| crystal | theory | remark | WF_eff [eV] |
|---|---|---|---|
| FeIr on amorphous SiO2 | ML-r2SCAN meta-GGA | a learned potential made the glass; this method failed a lab check | 4.64 |